Estimated by a model fitted to DFT

With estimated r2SCAN+rVV10, we obtain for Fd-3m YIr2(111) on I4/mmm TiAl3(101) an interfacial work of separation of 4.05 J/m^2.
Calculations on the hexagonal NiSb(10-10)/cubic Na(111) interface with estimated r2SCAN+rVV10 yield an interfacial work of separation of 1.39 J/m^2.
Calculations on the tetragonal Ba2Nb5O9(001)/tetragonal AuI(001) interface with estimated r2SCAN+rVV10 (remark: this method failed a lab check: work of separation) yield an interfacial work of separation of 0.83 J/m^2.
With estimated r2SCAN+rVV10, we obtain for the cubic LaB6(111)/hexagonal Pt2Si3(0001) interface an interfacial work of separation of 1.94 J/m^2.
With estimated r2SCAN+rVV10, we obtain for the cubic Li(100)/cubic Na2Se(111) interface (remark: this method failed a lab check: work of separation) an interfacial work of separation of 0.44 J/m^2.
With estimated r2SCAN+rVV10, we obtain for the cubic NbN(100)/cubic TbTe(100) interface an interfacial work of separation of 1.19 J/m^2.
Calculations on the monoclinic TaSe3(001)/orthorhombic GdScO3(110) interface with estimated r2SCAN+rVV10 (remark: this method failed a lab check: work of separation) yield an interfacial work of separation of 0.74 J/m^2.
With estimated r2SCAN+rVV10, we obtain for the trigonal Ta2C(01-11)/orthorhombic BaPd(010) interface an interfacial work of separation of 1.36 J/m^2.
Calculations on the hexagonal Ti2AlN(0001)/TiO2(101) [P42/mnm] interface with estimated r2SCAN+rVV10 (remark: this method failed a lab check: work of separation) yield an interfacial work of separation of 3.61 J/m^2.
With estimated r2SCAN+rVV10, we obtain for Pmmn Ag3Sn(001) on Cmcm ScGe2(010) an interfacial work of separation of 1.73 J/m^2.
With estimated r2SCAN+rVV10, we obtain for the hexagonal Ti2AlC(0001)/trigonal Sb2Te(0001) interface an interfacial work of separation of 2.34 J/m^2.
Calculations on the cubic Rb2S(111)/monoclinic Te2O5(100) interface with estimated r2SCAN+rVV10 yield an interfacial work of separation of 0.66 J/m^2.
Calculations on the cubic NbRuSb(100)/cubic AlSb(100) interface with estimated r2SCAN+rVV10 yield an interfacial work of separation of 2.25 J/m^2.
With estimated r2SCAN+rVV10, we obtain for the orthorhombic Ti2Se(100)/tetragonal CaWO4(112) interface (remark: this method failed a lab check: work of separation) an interfacial work of separation of 1.63 J/m^2.
With estimated r2SCAN+rVV10, we obtain for the cubic Co2FeAl(111)/trigonal TiSe2(0001) interface an interfacial work of separation of 1.61 J/m^2.
With estimated r2SCAN+rVV10, we obtain for the rhombohedral Ni3Se2(10-11)/InSe(0001) [P63/mmc] interface (remark: this method failed a lab check: work of separation) an interfacial work of separation of 0.33 J/m^2.
Calculations on the trigonal Mg3Sb2(0001)/rhombohedral Al2O3(0001) interface with estimated r2SCAN+rVV10 yield an interfacial work of separation of 2.15 J/m^2.
Calculations on Na(110) in contact with Y-terminated aluminium diboride-structured YB2(11−21) with estimated r2SCAN+rVV10 (remark: this method has passed no lab check, and failed one on pairs that react) yield an interfacial work of separation of 0.79 J/m^2.
Calculations on the rhombohedral NiCl2(0001)/tetragonal BaCu2O2(001) interface with estimated r2SCAN+rVV10 yield an interfacial work of separation of 0.39 J/m^2.
With estimated r2SCAN+rVV10, we obtain for the hexagonal Ru(10-10)/monoclinic As2Te3(100) interface (remark: this method failed a lab check: work of separation) an interfacial work of separation of 2.87 J/m^2.
Calculations on CuPd(110) in contact with HfO2(110) (polar orthorhombic hafnia type) with estimated r2SCAN+rVV10 (remark: this method failed a lab check: a work of adhesion's change between two substrates) yield an interfacial work of separation of 1.62 J/m^2.
With estimated r2SCAN+rVV10, we obtain for Pm-3m Ti3AlC(111) on P42/mnm TaO2(101) an interfacial work of separation of 3.72 J/m^2.
With estimated r2SCAN+rVV10, we obtain for the rhombohedral B13C2(01-15)/trigonal Ta2C(01-11) interface an interfacial work of separation of 3.9 J/m^2.
With estimated r2SCAN+rVV10, we obtain for Tl(0001) in contact with aluminium diboride-structured ScB2(10−11) (remark: this method has passed no lab check, and failed one on pairs that react) an interfacial work of separation of 1.45 J/m^2.
With estimated r2SCAN+rVV10, we obtain for the tetragonal CaHI(001)/orthorhombic Sb2S3(100) interface an interfacial work of separation of 0.15 J/m^2.
With estimated r2SCAN+rVV10, we obtain for P42/mnm MoO2(101) on P4/mbm Hf3Ge2(110) an interfacial work of separation of 3.62 J/m^2.
With estimated r2SCAN+rVV10, we obtain for Sc(0001) in contact with fluorite-structured BaF2(111) (remark: this method failed a lab check: a work of adhesion's change between two substrates) an interfacial work of separation of 0.93 J/m^2.
With estimated r2SCAN+rVV10, we obtain for the cubic ScRh3(100)/cubic RbBr(100) interface (remark: this method failed a lab check: work of separation) an interfacial work of separation of 0.54 J/m^2.
Calculations on the cubic MgAg(100)/tetragonal ZrO2(001) interface with estimated r2SCAN+rVV10 (remark: this method failed a lab check: work of separation) yield an interfacial work of separation of 1.31 J/m^2.
With estimated r2SCAN+rVV10, we obtain for the hexagonal RhTe(10-10)/tetragonal ZnSnAs2(110) interface (remark: this method failed a lab check: work of separation) an interfacial work of separation of 1.23 J/m^2.
With estimated r2SCAN+rVV10, we obtain for the orthorhombic NiSb2(010)/cubic Ta(110) interface an interfacial work of separation of 2.62 J/m^2.
Calculations on Pnnm Pd2B(101) on P63/mmc BN(0001) with estimated r2SCAN+rVV10 (remark: this method failed a lab check: work of separation) yield an interfacial work of separation of 0.42 J/m^2.